Estimated by a model fitted to DFT

surrogate r2SCAN+rVV10 predicts that Fm-3m ScSb(100) on P63/mmc YSF(10-10) (remark: this method failed a lab check: work of separation) has a work of separation of 0.39 J/m².